Machine-learning estimates, not calculations

{"formula": "AlN", "case": "Nᵢ–V_Al center", "xc": "ML-predicted DFT-HSE06", "E_bind (positive means attraction) for (V_Al–Nᵢ)′ formed from V_Al′ + Nᵢ× [eV]": 3.51}
{"formula": "C", "sg": "Fd-3m", "case": "Cl on C's site next to Ge on C's site", "xc": "ML-estimated DFT-HSE06", "E_bind (positive means attraction) for (Cl_C–Ge_C)′′ formed from Cl_C′′ + Ge_C× [eV]": 1.34}
{"formula": "α-Al₂O₃", "sg": "R3̄c, No. 167", "case": "Hᵢ–Te_O center", "xc": "ML-predicted DFT-HSE06", "E_bind (positive means attraction) for (Te_O–Hᵢ)′ formed from Te_O× + Hᵢ′ [eV]": 0.35}
{"formula": "m-HfO₂", "case": "As_O–As_Hf center", "xc": "surrogate DFT-HSE06", "E_bind (positive means attraction) for neutral pair from neutral constituents [eV]": 3.17}
{"formula": "beta-Si3N4", "sg": "P63/m", "case": "K on Si's site next to Nb on Si's site", "xc": "ML-estimated DFT-HSE06", "E_bind (positive means attraction) for neutral pair from neutral constituents [eV]": 3.43}
{"formula": "HfZrO4", "sg": "Pc", "case": "Ca on Hf's site next to Na on Hf's site, an ordered alloy", "xc": "ML-estimated DFT-HSE06", "E_bind (positive means attraction) for neutral pair from neutral constituents [eV]": 1.03}
{"formula": "zinc-blende SiC", "case": "Mg_C–B_Si center", "xc": "ML-estimated DFT-HSE06", "E_bind (positive means attraction) for (B_Si–Mg_C)• formed from B_Si′ + Mg_C•• [eV]": 3.06}
{"formula": "bixbyite In₂O₃", "case": "Mo_In–As_O center", "xc": "estimated DFT-HSE06", "E_bind (positive means attraction) for neutral pair from neutral constituents [eV]": 1.96}